Calculated results with some random noise added

| crystal | symmetry | case | method | remark | result |
|---|---|---|---|---|---|
| silicon | - | one Ga atom in place of a host Si atom directly beside the Sn_Si substitutional defect | approximate HSE06 | Ga_Si–Sn_Si(+1) may not be converged | pair binding energy at total charge +1 -0.02 eV |
| zinc-blende GaP | F-43m | Te on P's site next to Zn on Ga's site | approximate HSE06 | - | Fermi-level-dependent binding energy at mid-gap 0.45 eV |
| 2H-WSe2 | P63/mmc | nearest-neighbour configuration of Nb occupying one W site and P at a site normally held by Se | approximate HSE06 | - | charge-neutral pair binding energy 0.44 eV |
| monoclinic HfO2 | - | La on Hf's site next to S on O's site | approximate HSE06 | a level of La_Hf–S_O may be missing | pair binding energy (La_Hf(-1) + S_O(0) → La_Hf–S_O(-1)) 0.29 eV |